Approximate values from a learned model for known or invented materials (not simulated directly).

Y-Al-O glass (cation ratio Y:Al = 73:27) by ML-r²SCAN+rVV10 (remark: a learned potential made the glass) -> density (d) 4.7 g/cm³
silicon boron zinc oxide glass (Si₀.₆₈B₀.₂₄Zn₀.₀₈O₁.₈) by ML-r²SCAN+rVV10 (remark: a learned potential made the glass) -> density (d) 2.3 g/cm³
amorphous Mg50Co50 oxynitride with 39% N by ML-r²SCAN+rVV10 (remark: a learned potential made the glass) -> density (d) 4.2 g/cm³
amorphous Fe41Co25B34 by ML-DFT-r2SCAN (remark: a learned potential made the glass) -> density (d) 7.4 g/cm³
glassy Ni-B (15 at.% B, balance Ni) by ML-DFT-r2SCAN (remark: a learned potential made the glass) -> density (d) 8.6 g/cm³
HfLaON glass (25.4 at.% Hf, 14.9 at.% La, 32.2 at.% O and 27.4 at.% N) by ML-r²SCAN+rVV10 (remark: a learned potential made the glass) -> density (d) 8.3 g/cm³
amorphous Ta71Ge29 oxide by ML-r²SCAN+rVV10 (remark: a learned potential made the glass) -> density (d) 6.5 g/cm³
tantalum lead oxide glass (Ta₀.₅₁Pb₀.₄₉O₁.₇₆₅) by ML-r²SCAN+rVV10 (remark: a learned potential made the glass) -> density (d) 8.1 g/cm³
Al-doped Ga₂O₃ glass (20 cation % Al) by ML-r²SCAN+rVV10 (remark: a learned potential made the glass) -> density (d) 4.9 g/cm³
Se-Si-As glass (28 at.% Si and 21 at.% As, balance Se) by ML-r²SCAN+rVV10 (remark: a learned potential made the glass) -> density (d) 3.5 g/cm³
amorphous Co41Te40Sr19 oxide by ML-r²SCAN+rVV10 (remark: a learned potential made the glass) -> density (d) 5.2 g/cm³
glassy Mo-Cu-Ba-Ta (34 at.% Cu, 10 at.% Ba and 8 at.% Ta, balance Mo) by ML-DFT-r2SCAN (remark: a learned potential made the glass) -> density (d) 8.8 g/cm³
aluminum silicon oxide glass (Al₀.₉₆Si₀.₀₄O₁.₅₂) by ML-r²SCAN+rVV10 (remark: a learned potential made the glass) -> density (d) 3.2 g/cm³
glassy Fe-P-Mo (15 at.% P and 9 at.% Mo, balance Fe) by ML-DFT-r2SCAN (remark: a learned potential made the glass) -> density (d) 7.5 g/cm³
Te-Ge-Ga-Si glass (26 at.% Ge, 17 at.% Ga and 14 at.% Si, balance Te) by ML-r²SCAN+rVV10 (remark: a learned potential made the glass) -> density (d) 5.0 g/cm³
hafnium niobium titanium oxide glass (Hf₀.₈₆Nb₀.₀₈Ti₀.₀₆O₂.₀₄) by ML-r²SCAN+rVV10 (remark: a learned potential made the glass) -> density (d) 8.8 g/cm³
TiSrON glass (33.2 at.% Ti, 6.8 at.% Sr, 33.6 at.% O and 26.4 at.% N) by ML-r²SCAN+rVV10 (remark: a learned potential made the glass) -> density (d) 4.2 g/cm³
amorphous Fe58Co21P21 by ML-DFT-r2SCAN (remark: a learned potential made the glass) -> density (d) 7.4 g/cm³
As-Ge-Se glass (28 at.% Ge and 26 at.% Se, balance As) by ML-r²SCAN+rVV10 (remark: a learned potential made the glass) -> density (d) 4.8 g/cm³
Ti-Ge-Si-O glass (cation ratio Ti:Ge:Si = 67:22:11) by ML-r²SCAN+rVV10 (remark: a learned potential made the glass) -> density (d) 3.7 g/cm³
a-TiWInOx (Ti:W:In = 55:30:15) by ML-r²SCAN+rVV10 (remark: a learned potential made the glass) -> density (d) 5.2 g/cm³
glassy Co-Hf-B (18 at.% Hf and 15 at.% B, balance Co) by ML-DFT-r2SCAN (remark: a learned potential made the glass) -> density (d) 10.4 g/cm³
SiCaON glass (35.1 at.% Si, 5.2 at.% Ca, 28 at.% O and 31.6 at.% N) by ML-r²SCAN+rVV10 (remark: a learned potential made the glass) -> density (d) 2.8 g/cm³
BPON glass (25.6 at.% B, 13.8 at.% P, 36.4 at.% O and 24.3 at.% N) by ML-r²SCAN+rVV10 (remark: a learned potential made the glass) -> density (d) 2.3 g/cm³
Te-Se-In glass (16 at.% Se and 13 at.% In, balance Te) by ML-r²SCAN+rVV10 (remark: a learned potential made the glass) -> density (d) 5.7 g/cm³
glassy Fe-P-B (11 at.% P and 3 at.% B, balance Fe) by ML-DFT-r2SCAN (remark: a learned potential made the glass) -> density (d) 7.3 g/cm³
amorphous Mg69La17W8Zn6 oxide by ML-r²SCAN+rVV10 (remark: a learned potential made the glass) -> density (d) 4.6 g/cm³
Ba-Te glass (46 at.% Te, balance Ba) by ML-r²SCAN+rVV10 (remark: a learned potential made the glass) -> density (d) 5.2 g/cm³
amorphous Si79Al13Sr8 oxynitride with 73% N by ML-r²SCAN+rVV10 (remark: a learned potential made the glass) -> density (d) 3.1 g/cm³
titanium barium niobium oxide glass (Ti₀.₈₄Ba₀.₀₉Nb₀.₀₇O₁.₉₄₅) by ML-r²SCAN+rVV10 (remark: a learned potential made the glass) -> density (d) 4.2 g/cm³
glassy Ni-Fe-B (36 at.% Fe and 8 at.% B, balance Ni) by ML-DFT-r2SCAN (remark: a learned potential made the glass) -> density (d) 8.3 g/cm³
YHfON glass (19.7 at.% Y, 18.9 at.% Hf, 49.1 at.% O and 12.3 at.% N) by ML-r²SCAN+rVV10 (remark: a learned potential made the glass) -> density (d) 7.3 g/cm³